Values estimated by a neural network (not calculations):

1L Bi2Se3/Au(100) by ML-r2SCAN+rVV10 -> unrelaxed separation energy per unit area 0.76 J/m²